Predictions of a model fitted to DFT (not calculations).

We ran ML-r2SCAN+rVV10 with HSE06 band edges on Ba2MgWO6 (100) [Fm-3m] on top of Pb2ZrTiO6 (110) [I4mm] [perovskite (100)] and found that its valence offset (film less substrate) is -1.20 eV.
When I4/mmm Na4OI2(001) on P42/mnm MgF2(100) is calculated with ML-r2SCAN+rVV10 with HSE06 band edges, the valence offset (film less substrate) is 5.82 eV.
We ran ML-r2SCAN+rVV10 with HSE06 band edges on R-3m KYS2(10-14) on Fm-3m CaF2(110), fit 2 and found that its valence offset (film less substrate) is 4.59 eV.
When R-3m KNdTe2(10-14) on Fm-3m CdF2(110) is calculated with ML-r2SCAN+rVV10 with HSE06 band edges (remark: 4f levels left out), the valence offset (film less substrate) is 4.79 eV.
We ran ML-r2SCAN+rVV10 with HSE06 band edges on Ca3GeO (121) [Imma] on top of ZnSiN2 (100) [Pna21] and found that its valence offset (film less substrate) is 3.31 eV.
We ran ML-r2SCAN+rVV10 with HSE06 band edges on R-3m RbYS2(10-11) on Pca21 PtGeSe(010) and found that its valence offset (film less substrate) is -0.78 eV.
When I4/mmm Ca4As2O(101) on P42/mnm TiO2(100) is calculated with ML-r2SCAN+rVV10 with HSE06 band edges, the valence offset (film less substrate) is 2.77 eV.
When Y3TaO7 (100) [C2221] on top of Si (111) [Fd-3m], coincidence cell 3 is calculated with ML-r2SCAN+rVV10 with HSE06 band edges, the valence offset (film less substrate) is -3.07 eV.
We ran ML-r2SCAN+rVV10 with HSE06 band edges on AlInP2 (100) [P-4m2] [zincblende (110)] on top of CaCd2As2 (0001) [P-3m1], coincidence cell 2 and found that its valence offset (film less substrate) is -0.66 eV.
When SrTiN2 (001) [P4/nmm] on top of CaF2 (110) [Fm-3m], coincidence cell 2 is calculated with ML-r2SCAN+rVV10 with HSE06 band edges, the valence offset (film less substrate) is 5.48 eV.
When I23 Bi12GeO20(100) on P-4m2 CdZnTe2(100) [zincblende (110)], fit 2 is calculated with ML-r2SCAN+rVV10 with HSE06 band edges, the valence offset (film less substrate) is -1.83 eV.
When FeSi (110) [P213] on top of LaOF (001) [P4/nmm] is calculated with ML-r2SCAN+rVV10 with HSE06 band edges, the valence offset (film less substrate) is 2.68 eV.